Calculated results with some random noise added

{"formula": "α-Al2O3", "case": "C in place of one Al atom paired with substitutional F on the O sublattice", "xc": "approximate HSE06", "remark": "C_Al–F_O(-3) has rearranged away from the named sites; C_Al–F_O(-4) can rearrange into a lower defect; C_Al–F_O(-4) has rearranged away from the named sites; C_Al–F_O(-4) may not be converged; C_Al–F_O can rearrange into a lower defect", "thermodynamic -3/-4 level above the valence band [eV]": 6.79}
{"formula": "polar orthorhombic HfO2", "sg": "Pca21", "case": "vacant O site as a nearest neighbour of the C-on-O substitution", "xc": "approximate HSE06", "(0/-2) level measured from the valence band maximum [eV]": 4.42}